Values estimated by a neural network for real and hypothetical materials (not first-principles results)

We ran ML-r2SCAN and r2SCAN+rVV10 on RbAlB2I2Br12 (Cm) and found that its electronic part of the relative permittivity (ε_el) is 3.33.
When Ca(001)/YSi(010) is calculated with ML-r2SCAN+rVV10 (remark: this method failed a lab check), the separation work is 1.16 J m⁻².
When Na₂OsF₇ (Pnma, no. 62) (T = 300 K) is calculated with ML-r²SCAN, the phonon thermal conductivity of the isotopically pure crystal is 0.81 W/mK.
We ran ML-r2SCAN+rVV10 on amorphous Hf34Si34Al26Zr6 oxynitride with 44% N (remark: a learned potential made the glass) and found that its density (d) is 5.81 g cm⁻³.
We ran ML-r²SCAN on the (111) surface of Ir3SbO6F6 (Im-3m) and found that its workfunction is 6.48 eV.
We ran ML-r²SCAN on Pb₄SnTe₅(11-20) (R-3m, no. 166) and found that its r²SCAN ΔE_ads(O) is 1.54 eV.
We ran ML-HSE on orthorhombic lanthanum tantalate and found that its electronic part of the relative permittivity (ε_el) is 4.40.
When v_O migration in K₅CoO₂Te (I4/mmm, no. 139) (ion charge: -2, path: the easiest) is calculated with ML-HSE06 on a learned potential's paths, the E_mig is 1.08 eV.
When Al₁₂NiPd₇Rh₄ (P-3m1, no. 164) is calculated with ML-r²SCAN, the unscreened plasma frequency is 5.63 eV.
We ran an ML model of a learned potential on glassy Ga₁₇Ge₃₂S₄₆Si₅ and found that its mass per unit volume is 3.53 g cm⁻³.
When BaSr₇SnTi₇O₂₄ (R3m, no. 160) is calculated with ML-r2SCAN+U (remark: without LO-TO splitting), the highest phonon wavenumber at q = 0 (without LO–TO splitting) is 844 1/cm.
When ordered InTe₀.₅S₂.₅ (I-4, no. 82) is calculated with ML-r2SCAN+rVV10, the valence-band hole effective mass is 1.99 m_0.
When the In₀.₀₆₂₅Al₀.₅Ga₀.₄₃₇₅As/Al₀.₄₃₇₅Ga₀.₅₆₂₅As₀.₆₂₅P₀.₃₇₅ interface, coherently strained to (001)-oriented GaAs is calculated with ML-HSE06 with spin–orbit coupling (remark: this method failed a lab check), the ΔE_c (second layer relative to the first layer) is -0.14 eV.
When P63/mmc InSe(0001) on Pnma Sr2Sn(001) is calculated with ML-r2SCAN+rVV10 with HSE06 band edges, the ΔE_v (film relative to the substrate) is -1.31 eV.
When ordered CdMnTe₀.₅Se₁.₅ (C2, no. 5) is calculated with ML-r2SCAN+rVV10 (remark: without LO-TO splitting), the highest phonon wavenumber at q = 0 (without LO–TO splitting) is 213 1/cm.
We ran ML-r²SCAN on glassy Co₀.₈H₀.₁Ta₀.₁ (remark: a learned potential made the glass) and found that its per-atom formation energy is 0.08 eV per atom.
We ran ML-r²SCAN on amorphous SiO2/HfO2 with an oxide layer of 75% Ta and 25% Sc (remark: a learned potential made the glass; this method failed a lab check; the HfO2 is largely crystalline) and found that its V_th shift is -0.119 V.
When a neutral N vacancy in Zn3InN3 (P3) (N-rich) is calculated with ML-r²SCAN, the formation energy E_f is 0.09 eV.
We ran ML-r2SCAN+rVV10 on Tl₄BaSe₇ (Pmn2₁, no. 31) and found that its formation energy from the elements is -0.61 eV per atom.
When Mg₂Pt₃Zn₄ (C2/m, no. 12) is calculated with ML-r²SCAN, the unscreened plasma frequency is 6.02 eV.
We ran ML-r2SCAN+rVV10 on Y(0001)/Ta-terminated Ta₂N(0001) (remark: this method failed a lab check) and found that its separation work is 3.51 J m⁻².
We ran ML-r²SCAN on the (105) surface of Ti4In5 (I4/mmm) and found that its workfunction is 4.21 eV.
When Au₂RuTe₃ (C2/c, no. 15) is calculated with ML-r2SCAN+rVV10, the formation energy from the elements is -0.06 eV per atom.
We ran ML-r2SCAN+U+rVV10 on RhFeO(OH)₂F (P-1, no. 2) and found that its bulk modulus B_0 is 101 GPa.